| formula | functional | remark | separation work [J m-2] |
|---|---|---|---|
| cubic Rh(110)/cubic GaSb(110), coincidence cell 3 | ML-r2SCAN+rVV10 | this method failed a lab check | 3.39 |